Estimates from a network trained on simulations for materials that may not exist (not calculations)

[ML-r2SCAN+U] K2NiGaF7 in Imma: shear modulus = 33 GPa
[ML-r²SCAN] Ca3AgN4 in Cmmm: estimated band gap = 0.0 eV
[ML-GGA-PBEsol] RbLaOs4Si4 in P4/mmm: bulk modulus = 68 GPa
[ML-r²SCAN] BaZnSi3O8 in P-1: estimated band gap = 4.9 eV
[ML-r²SCAN] CaZn3Au2 in Cmcm: bulk modulus = 82 GPa
[ML-r²SCAN] Al6Ge5 in R-3c (remark: without LO-TO splitting): highest zone-center phonon frequency = 361 cm-1
[ML-r2SCAN+rVV10 with HSE06 band edges] TaB2(10-12)/Lu2Si2O7(110) interface (remark: this method failed a lab check): electron barrier = 1.9 eV
[ML-HSE06] Cs6W2O9 in Fm-3m (remark: without LO-TO splitting): highest zone-center phonon frequency = 922 cm-1
[ML-r2SCAN+U] MnOs2O6 in P-31m, at 300 K: isotopically pure lattice thermal conductivity = 9 W/(m K)
[ML-r²SCAN] RuSr on an a-Al2O3 substrate (remark: a learned potential made the glass; this method failed a lab check): effective work function = 3.3 eV
[ML-HSE06+SOC] ZnO/In0.1875Al0.5Ga0.3125N, strained to Al0.1875Ga0.8125N (0001) (remark: this method failed a lab check): electron barrier from the first layer into the second = 0.4 eV
[ML-r²SCAN] Zr31Pb2C16Se7 in R-3m: formation energy = -1.1 eV/atom